Machine-learning estimates, not calculations

According to ML-estimated r2SCAN, N in interstitial configuration [+1] in HfO2 (monoclinic) has a long-range migration barrier of 2.23 eV.
According to ML-r2SCAN, the +3 state of vacancy-assisted La on Si sites (with V_Si) in SiC (4H) has an activation energy for migration of 5.04 eV.